Neural-network predictions for possibly hypothetical materials (not calculations).

Calculations on the (211) surface of Lu9Mg9AlO24 (I4/mcm) with an ML model of the study of adsorption in HSE06 (starting from r2SCAN's structures) yield an adsorption energy of OH by HSE06 of -0.58 eV.

With ML-DD-r2SCANH, we obtain for Ra3(PO4)2 (P2_1/c) an estimated band gap of 8.16 eV.

With ML-r²SCAN, we obtain for amorphous Cu62W22Ti16 (remark: a learned potential made the glass) a formation energy of 0.17 eV/atom.

Calculations on the (101) facet of strontium beryllium zinc silicide (Sr3Be2ZnSi3) (Cmcm) with ML-r²SCAN yield a surface energy of 0.94 J/m2.

Calculations on scandium hafnium silicide (Sc3Hf2Si3) (P6_3/mcm) with ML-r²SCAN yield a bulk modulus of 110 GPa.

With ML-r2SCAN+rVV10, we obtain for a-Si0.48Al0.2B0.19K0.13ON0.41 (remark: a learned potential made the glass) a Young's modulus of 80 GPa.

Calculations on LiAlAg4GeF12 (P-1) with ML-r²SCAN yield an estimated band gap of 2.08 eV.

Calculations on CsLi2Sr2F7 (C2/c) with ML-r2SCAN+rVV10 yield a shear modulus of 23.7 GPa.

With ML-r²SCAN, we obtain for amorphous As47Y46Sc7 oxynitride with 36% N (remark: a learned potential made the glass) an estimated gap with tail states of 2.85 eV.

Calculations on Sc12AlIr16W3 intermetallic (Immm) with ML-r²SCAN yield an estimated band gap of 0.00 eV.

Calculations on lithium barium lanthanum oxide (LiBaLaO3) (Cmcm) with ML-r²SCAN yield a hole mass of 2.61 m_e.

Calculations on amorphous Y62Sb38 oxynitride with 10% N with an ML model of a learned potential yield a density of 5.02 g/cm³.

Calculations on the (101) surface of CdTi(PO4)2 (Pnma) with ML-r2SCAN+rVV10 yield an ionization energy of 7.65 eV.

With ML-r2SCAN+rVV10 with HSE06 band edges, we obtain for a TaO2(100)/BiFeO3(11-20) Schottky contact (remark: this method failed a lab check) an electron barrier of 0.76 eV.

With ML-r²SCAN, we obtain for GaMnNi14 intermetallic (P4/mmm) an estimated band gap of 0.00 eV.

With ML-r2SCAN with HSE06 band edges, we obtain for Vac_In in In3Al8BP12 (P1) (in the growth environment that most promotes this defect) (remark: further charges may be stable) a formation energy with Fermi level in mid gap of 3.52 eV.